Within ML-r2SCAN meta-GGA, Sr4Nd6Pd5Pb5 [P21/c] is found to have a free-carrier plasma frequency of 1.40 eV.